Surrogate-model predictions

bulk 2H-MoS2, Nb-on-Mo substitution with one Sc atom in place of a host Mo atom as its nearest neighbour; surrogate HSE06 (remark: shallow levels aren't counted); transition level above valence band (-2/-3) 1.02 eV
wurtzite ZnO (P63mc), Ga on Zn's site next to interstitial F; surrogate HSE06; energy gain upon Ga_Zn(+1) + F_i(-1) → Ga_Zn–F_i(0) 0.64 eV